## rhombohedral RbLiGa2Cl8 (#148)
ML-r²SCAN+rVV10 results
hole effective mass mh*: 9 m0

## V3Mn4Si (R-3m)
ML-r2SCAN results
estimated band-gap energy: 0.0 eV